Crystal; Space group; Case; Functional; Remark; Result
Sr₂InNbO₆; P2₁/c; interstitial H atom (Hᵢ), in the growth that favours it most; ML-r²SCAN with HSE06 band edges; further charges may be stable; formation energy with Fermi level in mid gap 0.76 eV
TeS₃; R-3c; S monovacancy (V_S); ML-DD-RSH-CAM; further charges may be stable; transition level above valence band (+1/0) 0.49 eV
Ba₀.₅Pb₀.₅Zr₀.₅Sn₀.₅O₃/SrHfO₃ grown on BaZrO₃(001); -; -; an ML model of a dielectric-dependent hybrid with spin–orbit coupling; this method failed a lab check; electron barrier from the first layer into the second 1.22 eV
CuNi₂P₂(101) surface; I4/mmm; -; ML-r²SCAN; -; surface energy 0.91 J/m²
MgTa2O6; Pnma; -; ML-r²SCAN; -; static permittivity 45.8
praseodymium indate; P6₃cm; -; ML-r²SCAN; -; energy of formation -2.75 eV per atom
BCsAlF₆; Pmma; -; ML-r²SCAN+U; without LO-TO splitting; top optical phonon 1139 cm⁻¹
SrRu₂Te₅; Pmn2₁; -; ML-HSE; -; predicted band gap 0.84 eV
Hf₆P₂S; C2/m; -; ML-r²SCAN; -; plasma frequency 3.04 eV
Ta₂OsB₂; P4/mnc; neutral Ta monovacancy (V_Ta), Ta-rich; ML-r²SCAN; -; defect formation energy 3.09 eV
Bi(0001)/AlN(10−10) (wurtzite type) interface; -; -; ML-r²SCAN+rVV10 with HSE06 band edges; -; electron barrier 3.20 eV
amorphous SiO₂/HfO₂ gate stack with 75% La–25% W oxide dipole layer; -; -; ML-r²SCAN; "a learned potential made the glass; this method failed a lab check; the HfO2 is largely crystalline"; threshold shift -0.503 V